# Learned estimates of DFT results for materials that may not exist (not simulated directly)

Within ML-r2SCAN+rVV10, fcc Cu(111)/fcc Cu(100) (remark: this method failed a lab check) is found to have a work per unit area to separate the interface into two free surfaces of 3.51 J/m^2.
Within ML-r2SCAN+rVV10 with HSE06 band edges, the VSe2/BiOI monolayer junction (remark: this method failed a lab check) is found to have an n-SBH of 0.38 eV.